tetragonal Mg3N4SrTi in #88, La replacing Sr (La_Sr) / ML-HSE06 (remark: further charges may be stable) / transition level above valence band (+1/0) 3.2 eV